{"formula": "c-BN(001)/Ti2In5 interface", "xc": "ML-DFT-r2SCAN", "specific interfacial energy [J m-2]": 3.61}
{"formula": "Si(110)/La2Ni3 interface, with Sn segregation", "xc": "ML-DFT-r2SCAN", "specific interfacial energy [J m-2]": -1.11}
{"formula": "ErAu2 on AlGaN2(10-10)", "xc": "ML-DFT-r2SCAN", "specific interfacial energy [J m-2]": 0.68}
{"formula": "AlGaSb2(001)/Ta2C interface", "xc": "ML-DFT-r2SCAN", "specific interfacial energy [J m-2]": 1.42}
{"formula": "H-terminated diamond(111)/Pd2As interface", "xc": "ML-DFT-r2SCAN", "specific interfacial energy [J m-2]": -0.18}
{"formula": "YCu2 on Si(110), with segregated S", "xc": "ML-DFT-r2SCAN", "specific interfacial energy [J m-2]": -0.62}
{"formula": "Ti3Rh5 on SiGe(001)", "xc": "ML-DFT-r2SCAN", "specific interfacial energy [J m-2]": 0.27}
{"formula": "CdZnTe2(110)/TiSi2 interface", "xc": "ML-DFT-r2SCAN", "specific interfacial energy [J m-2]": 1.17}
{"formula": "AlGaN2(0001)/MgGa2 interface", "xc": "ML-DFT-r2SCAN", "specific interfacial energy [J m-2]": 0.90}
{"formula": "diamond(100)/RhGe interface", "xc": "ML-DFT-r2SCAN", "specific interfacial energy [J m-2]": 4.25}
{"formula": "AlGaN2(10-10)/V5Si3 interface", "xc": "ML-DFT-r2SCAN", "specific interfacial energy [J m-2]": 2.30}
{"formula": "O-terminated diamond(110)/ScPt interface", "xc": "ML-DFT-r2SCAN", "specific interfacial energy [J m-2]": -3.27}
{"formula": "Cd2SeTe(001)/Nb3In interface", "xc": "ML-DFT-r2SCAN", "specific interfacial energy [J m-2]": 0.40}
{"formula": "YAg on AlN(10-10)", "xc": "ML-DFT-r2SCAN", "specific interfacial energy [J m-2]": 0.96}
{"formula": "ZnO(000-1)/Mo5Si3 interface", "xc": "ML-DFT-r2SCAN", "specific interfacial energy [J m-2]": 0.66}
{"formula": "InP(100)/ScRh3 interface", "xc": "ML-DFT-r2SCAN", "specific interfacial energy [J m-2]": -0.60}